1. film of Hf2Ga on InAs(001): ML-r²SCAN interface energy per unit area 0.0 J/m²
2. film of EuSi2 on Si(111): ML-r²SCAN interface energy per unit area 0.7 J/m²
3. film of VSb2 on O-terminated diamond(110): ML-r²SCAN interface energy per unit area -1.5 J/m²
4. film of Pd3Sn on InGaAs2(001): ML-r²SCAN interface energy per unit area 0.6 J/m²